Output of a DFT surrogate for known or invented materials

## SnZnVF$_6$ [P312]
ML-r²SCAN+U results
zero-point energy: 43.8 meV atom⁻¹

## CaAu$_2$(SO$_4$)$_4$ [C2/m]
ML-r2SCAN results
real part of the refractive index: 1.76